Calculated results with some random noise added

crystal, symmetry, system, theory, remark, result
beta-Ga2O3, C2/m, N_O substitutional defect in the first coordination shell of a vacancy left by a missing O atom, approximate HSE06, -, binding energy in the neutral charge state 0.22 eV
"Hf0.5Zr0.5O2 in hafnia's polar orthorhombic form, with Hf and Zr in alternate (001) planes", -, Al on Hf's site next to F on O's site, approximate HSE06, -, neutral binding energy 4.67 eV
bulk hexagonal BN, -, complex of a single H interstitial and substitutional C on the B site at nearest-neighbour separation, approximate HSE06, -, "binding energy, neutral complex from neutral partners 3.81 eV"
silicon, -, Sn substituting for Si adjacent to an empty Si lattice site, approximate HSE06, -, binding energy (Fermi level at mid-gap) 1.45 eV
bixbyite In2O3, Ia-3, 1NN complex of N substituting for O with one Zn atom in place of a host In atom, approximate HSE06, -, binding energy (positive if they attract) (Fermi level at the conduction band's bottom) -0.68 eV
zinc-blende SiC, -, B-on-C substitution adjacent to the B-on-C substitution, approximate HSE06, -, reaction energy gain for B_C(-1) + B_C(0) → B_C–B_C(-1) 0.68 eV
zinc-blende ZnS, -, vacant sulfur site beside an Al_Zn substitution, approximate HSE06, -, pair binding energy for a Fermi level at the valence band's top -1.86 eV
HfSiO4, I41/amd, Hf vacancy directly beside P occupying one Si site, approximate HSE06, the host may rearrange around P_Si–v_Hf(+1); P_Si–v_Hf can rearrange into a lower defect, energy gain upon P_Si(+1) + v_Hf(0) → P_Si–v_Hf(+1) 0.89 eV
wurtzite GaN, -, complex of Al at a Ga site and a Ga vacancy, approximate HSE06, -, binding energy for Al_Ga(0) + v_Ga(-3) → Al_Ga–v_Ga(-3) -0.01 eV
monoclinic ZrO2, -, Ga-on-Zr substitution adjacent to the Sc-on-Zr substitution, approximate HSE06, the host may rearrange around Ga_Zr–Sc_Zr(0), binding energy (positive if they attract) (between neutral defects) 1.76 eV
monoclinic HfO2, P21/c, 1NN complex of Sc occupying one Hf site with one Y atom in place of a host Hf atom, approximate HSE06, the host may rearrange around Sc_Hf–Y_Hf(+2); the host may rearrange around Sc_Hf(+1); the host may rearrange around Y_Hf(+1), fixed-charge binding energy for Sc_Hf(+1) + Y_Hf(+1) → Sc_Hf–Y_Hf(+2) 1.05 eV
cuprite Cu2O, -, Na substituting for Cu and an empty O lattice site side by side, approximate HSE06, -, Fermi-level-dependent binding energy at the conduction band's bottom -0.39 eV
α-quartz SiO2, -, Hf_Si-O_i pair, approximate HSE06, -, binding energy with the Fermi level at the conduction band's bottom 1.31 eV
wurtzite AlN, -, one C atom in place of a host N atom as a nearest neighbour of the Y-on-Al substitution, approximate HSE06, C_N–Y_Al(+4) may not be converged; C_N(+4) may not be converged, reaction energy gain for C_N(+4) + Y_Al(0) → C_N–Y_Al(+4) 1.28 eV
hexagonal GeO2, -, Al on Ge's site next to Y on Ge's site, approximate HSE06, Al_Ge–Y_Ge can rearrange into a lower defect; the host may rearrange around Al_Ge–Y_Ge(+2); Y_Ge can rearrange into a lower defect; the host may rearrange around Y_Ge(+2); a lower state of Y_Ge(+2) may be missing, binding energy (positive if they attract) (Al_Ge(0) + Y_Ge(+2) → Al_Ge–Y_Ge(+2)) 0.51 eV
bixbyite Sc2O3, -, nearest-neighbor pair of Zr substituting for Sc and a N_O substitution, approximate HSE06, N_O–Zr_Sc(+5) has rearranged away from the named sites; N_O–Zr_Sc(+5) may not be converged, binding energy of the pair in charge state +5 -1.19 eV
zinc-blende GaAs, -, Mg_Ga-Se_As complex, approximate HSE06, -, equilibrium binding energy at mid-gap 0.57 eV
alpha-Al2O3, R-3c, complex of Ti substituting for Al and Zr on the Al site, approximate HSE06, -, stabilization energy of the pair in Ti_Al(-1) + Zr_Al(-1) → Ti_Al–Zr_Al(-2) 0.59 eV
β-Si3N4, -, Mg at a site normally held by Si immediately neighbouring one Mg atom in place of a host Si atom, approximate HSE06, the host may rearrange around Mg_Si–Mg_Si(-1), "complex binding energy, Mg_Si(-1) + Mg_Si(0) → Mg_Si–Mg_Si(-1) 1.4 eV"
bixbyite Y2O3, -, Al on Y's site next to a vacancy of O, approximate HSE06, -, charge-conserving binding energy for Al_Y(0) + v_O(+2) → Al_Y–v_O(+2) 1.33 eV
hexagonal La2O3, -, nearest-neighbour pair of an extra O atom between lattice sites and the Hf_La substitutional defect, approximate HSE06, the host may rearrange around Hf_La–O_i(-3), binding energy (positive if they attract) (Hf_La(-1) + O_i(-2) → Hf_La–O_i(-3)) 0.02 eV